A fitted model's guesses for known or invented materials (not calculations):

Q: What does an ML model of the study of adsorption in HSE06 (starting from r2SCAN's structures) give for the (001) facet of Zn2OTe in P-4m2, #115?
A: The HSE06 adsorption energy of H is 0.40 eV.

Task: estimate the ML-DFT (r2SCAN) result for Nb3Ga2 deposited on Ga2AsSb (001).
Answer: interfacial energy 0.92 J/m^2